Crystal & Space group & Theory & Below-bandgap Fresnel reflectance \\
\hline
sodium orthotantalate (Na₃TaO₄) & C2/m, #12 & ML-hybrid DFT (HSE06) & 0.07 \\
BeHgMgTe₄Zn & P1̄, #2 & ML-r²SCAN and r²SCAN+rVV10 & 0.22 \\
Ba₂F₂OPd₂Se₂ & P1̄, #2 & ML-hybrid DFT (HSE06) & 0.17 \\
GaLaO₅Ti & C2/c, #15 & ML-hybrid DFT (HSE06) & 0.13 \\
LuNbO₆Sr₂ & P321, #150 & ML-hybrid DFT (HSE06) & 0.11 \\
C₁₀H₁₆AlN₂O₄S₄ & P1̄, #2 & ML-hybrid DFT (HSE06) & 0.067 \\
LiCN₂H & Pbcm, #57 & ML-hybrid DFT (HSE06) & 0.060 \\
As₆FrNaO₂₄Sn₄ & P1̄, #2 & ML-hybrid DFT (HSE06) & 0.066 \\
Li3AlF6 & P21/c & ML-DFT (r2SCAN) & 0.029 \\
samarium scandate (SmScO₃) & Cm, #8 & ML-hybrid DFT (HSE06) & 0.11 \\
AgCd₆La₂Na₁₈O₃₅Sb₃ & Pn3̄, #201 & ML-r²SCAN+U and HSE06 & 0.10 \\
Hf₂O₅Sr & Pbam, #55 & ML-hybrid DFT (HSE06) & 0.10 \\
MnFeF5 & P21/c & ML-r²SCAN+U and HSE06 & 0.053 \\
Ca₂Hg₅Mg₃Te₁₀ & C2/m, #12 & ML-hybrid DFT (HSE06) & 0.24 \\
BiOSe & I4/mmm, #139 & ML-hybrid DFT (HSE06) & 0.26 \\
BaO₇P₂Sr & P1̄, #2 & ML-hybrid DFT (HSE06) & 0.057 \\
CsSrPO4 & Pna21 & ML-hybrid DFT (HSE06) & 0.056 \\
Al₃B₄InMg₄O₁₆ & Ccc2, #37 & ML-r²SCAN and HSE06 & 0.07 \\
AgMg₅O₆ & C2/m, #12 & ML-r²SCAN and HSE06 & 0.11 \\
CaTbO(AsO4) & C2/m & ML-hybrid DFT (HSE06) & 0.08 \\
Cs₃InMn₂Sb₄Sr & C2, #5 & ML-hybrid DFT (HSE06) & 0.21 \\
AlCd₂Cr₃S₈ & R3̄m, #166 & ML-hybrid DFT (HSE06) & 0.20 \\
Zn2HgSiO4 & P-1 & ML-DFT (r2SCAN) & 0.12 \\
phosphorus pentaselenide (P₂Se₅) & Fdd2, #43 & ML-hybrid DFT (HSE06) & 0.16 \\
Tl3AsSe2S2 & C2/c & ML-hybrid DFT (HSE06) & 0.23 \\
Bi₄MgS₇ & Cm, #8 & ML-hybrid DFT (HSE06) & 0.27 \\
F₅IRaSn₂ & Pmma, #51 & ML-hybrid DFT (HSE06) & 0.10 \\
CuO₆Sr₅ & C2/m, #12 & ML-hybrid DFT (HSE06) & 0.10 \\
Ba₂CaIn₂P₄ & C2/m, #12 & ML-hybrid DFT (HSE06) & 0.24 \\
Ca₂Ge₈O₂₀Th & I422, #97 & ML-DFT (r2SCAN) & 0.08 \\
AlIn₃O₁₂Tc₃ & Fd3̄m, #227 & ML-r²SCAN and HSE06 & 0.16 \\
calcium molybdate (CaMoO₄) & Cmcm, #63 & ML-hybrid DFT (HSE06) & 0.07 \\